Task: estimate the ML-r2SCAN+rVV10 result for monolayer GeS on ZrSiS.
Answer: work of separation without relaxation 0.32 J m⁻²

Task: estimate the ML-r²SCAN result for Cs2TiI4Br2O18 (P-1, #2).
Answer: effective mass of a hole (m*_h) 8.2 m_e

Task: estimate the ML-r2SCAN+rVV10 result for Pnnm InS(100) on R-3m RbHoS2(10-11) (remark: this method failed a lab check).
Answer: work per unit area to separate the interface into two free surfaces 0.42 J m⁻²

Q: What does ML-r2SCAN+U give for nickel gallium zirconium oxide (NiGa2ZrO6) (C2/c, #15) (absolute temperature 300 K)?
A: The lattice thermal conductivity κ_pure of isotopically pure material is 12.1 W/m-K.

Q: What does ML-r2SCAN+U+rVV10 give for Rb2NaLiMo7Cl19 (P21/m)?
A: The estimated energy gap is 2.26 eV.

Task: estimate the ML-r2SCAN+U result for strontium silver chromium fluoride (SrAgCrF6) (P21/c, #14).
Answer: formation enthalpy -3.08 eV atom⁻¹

Task: estimate the ML-r²SCAN result for the neutral zinc vacancy in Sr2Pt4ZnIn3 intermetallic (P-4m2, #115) (Zn-rich growth conditions).
Answer: E_form 1.26 eV

Task: estimate the ML-r²SCAN result for AlGaN2(000-1) covered by HfIr3.
Answer: specific interfacial energy 1.75 J m⁻²

Task: estimate the ML-r2SCAN+rVV10 result for Mn2HgSnTe2S2 (C2).
Answer: estimated energy gap 0.52 eV

Q: What does ML-r2SCAN+rVV10 give for glassy niobium silicon oxide (Nb0.75Si0.25O2.375) (remark: a learned potential made the glass)?
A: The energy of formation from the elements is -2.86 eV atom⁻¹.

Task: estimate the ML-r2SCAN+rVV10 result for C15H17TaO4 (P-1, #2).
Answer: effective mass of a hole (m*_h) 10.2 m_e

Q: What does ML-r2SCAN+rVV10 give for cesium copper chloride (Cs2CuCl7) (I4/mmm, #139)?
A: The CBM effective mass is 0.63 m_e.

Task: estimate the ML-r2SCAN with hybrid band edges result for a-CaZrO3 on GaN (remark: a learned potential made the glass; this method failed a lab check).
Answer: conduction band offset (CaZrO3 minus GaN) 1.66 eV

Q: What does ML-r2SCAN+rVV10 with HSE06 band edges give for P3221 SiO2(10-10) on Fm-3m CaS(100)?
A: The valence band step from CaS to SiO2 is -2.48 eV.

Task: estimate the ML-r²SCAN result for the Si–Mg antisite pair in MgSiGeN3 (Pna21, #33) (charge: 0).
Answer: close anti-site pair energy 2.97 eV

Q: What does ML-r²SCAN give for BaLaAuTe3 (C2/c)?
A: The bulk elastic modulus is 36.0 GPa.

Q: What does ML-r2SCAN+U give for HgTi2(P2O7)2 (P-1, #2) (remark: without LO-TO splitting)?
A: The highest phonon wavenumber at q = 0 (without LO–TO splitting) is 1271 cm⁻¹.

Task: estimate the ML-r2SCAN+rVV10 with HSE06 band edges result for rhombohedral LaCuO2(01-12) contacted by hexagonal YSi2(10-10) (remark: this method failed a lab check).
Answer: Schottky barrier to the conduction band 1.44 eV

Task: estimate the ML-r2SCAN+rVV10 result for CoPN2 (I-42d).
Answer: Tr(κ_L)/3 of the isotopically pure material at 300 K (BTE, r2SCAN functional) 44 W/m-K

Q: What does ML-r2SCAN+rVV10 give for glassy S-Si-Sn-As (11 at.% Si, 7 at.% Sn and 2 at.% As, balance S) (remark: a learned potential made the glass)?
A: The energy of formation from the elements is -0.24 eV atom⁻¹.

Q: What does ML-r²SCAN give for cerium tantalum nitride (Ce3Ta2N6) (I4/m, #87)?
A: The bulk elastic modulus is 169 GPa.

Task: estimate the ML-r2SCAN+rVV10 result for copper gold titanium selenide (CuAu2TiSe4) (R-3m, #166).
Answer: formation enthalpy -0.43 eV atom⁻¹

Task: estimate the ML-r2SCAN+rVV10 result for amorphous W87Zn13 oxide (remark: a learned potential made the glass).
Answer: energy of formation from the elements -2.21 eV atom⁻¹

Q: What does ML-HSE06 give for silver manganese aluminum oxide (AgMn3AlO8) (P21, #4)?
A: The formation enthalpy is -1.79 eV atom⁻¹.

Task: estimate the ML-r2SCAN+rVV10 with HSE06 band edges result for P63mc PbI2(0001) [4H polytype] on Fm-3m Li2S(110).
Answer: valence band step from Li2S to PbI2 -0.65 eV

Q: What does ML-r2SCAN+D3 give for glassy Te-As-Se-Sb (24 at.% As, 16 at.% Se and 10 at.% Sb, balance Te) (remark: a learned potential made the glass)?
A: The form. energy is 0.06 eV atom⁻¹.

Q: What does ML-r2SCAN+rVV10 give for amorphous C32H29Ge23N16 at 2.771 g/cm³ (remark: a learned potential made the glass)?
A: The Young's modulus E is 244 GPa.

Q: What does ML-r2SCAN+rVV10 give for glassy Al-N (16 at.% N, balance Al, density 2.592 g/cm³) (remark: a learned potential made the glass)?
A: The energy of formation from the elements is -0.19 eV atom⁻¹.

Q: What does ML-r2SCAN with HSE06 band edges give for an aluminum interstitial in indium aluminum arsenide (InAl2As3) (Cc, #9) (remark: further charges may be stable)?
A: The charge-state transition level (+/0) referenced to the VBM is 1.98 eV.

Task: estimate the ML model of a dielectric-dependent hybrid+SOC result for β-Al1.25In0.25Ga0.5O3/β-In0.25Al0.75GaO3, pseudomorphic on β-Al1.25In0.25Ga0.5O3(001) (remark: this method failed a lab check).
Answer: conduction band step from β-Al1.25In0.25Ga0.5O3 to β-Al0.75In0.25GaO3 -0.23 eV

Q: What does ML-HSE06 give for strontium chloride (SrCl2) (P42/mnm, #136)?
A: The estimated energy gap is 6.67 eV.

Task: estimate the ML-r²SCAN result for NaBaIn2Nb4O12(10-17) (R-3m, #166).
Answer: surface energy per unit area 0.87 J m⁻²